ML estimates for possibly hypothetical materials (not simulated directly)

Calculations on GaMo2B2 (space group Pmmn) with ML-r²SCAN yield an interband ε2 (5 eV) of 14.
Calculations on Al2Ba3Si3 (space group Cmcm) with ML-r²SCAN yield an interband ε2 (5 eV) of 6.3.
With ML-r²SCAN, we obtain for Pt4Ir16TiZr3 (space group P6/mmm) an interband ε2 (5 eV) of 10.
Calculations on Sr6Cr6CuPd4 (space group P3m1) with ML-r²SCAN yield an interband ε2 (5 eV) of 4.1.
Calculations on TlTe2 (space group Cmcm) with ML-r²SCAN yield an interband ε2 (5 eV) of 4.8.
With ML-r²SCAN, we obtain for GaAu4MgSc2 (space group R-3m) an interband ε2 (5 eV) of 7.6.
With ML-r²SCAN, we obtain for Al2Ga2PtZnTi2 (space group P-4m2) an interband ε2 (5 eV) of 15.
With ML-r²SCAN, we obtain for CaMg3Ti3Al6Pt (space group Cmcm) an interband ε2 (5 eV) of 9.